Surrogate-model predictions

At the ML-predicted HSE06 level, F in place of one O atom beside substitutional As on the O sublattice in monoclinic HfO2 [P21/c] (remark: shallow levels aren't counted) shows a transition level above valence band (+4/+3) of 1.86 eV.
At the ML-HSE level, the complex formed by a vanadium-for-Si substitution and a Ga-for-Si substitution in 4H-silicon carbide (remark: shallow levels aren't counted) shows a trap level Et − Ev (-1/0) of 1.57 eV.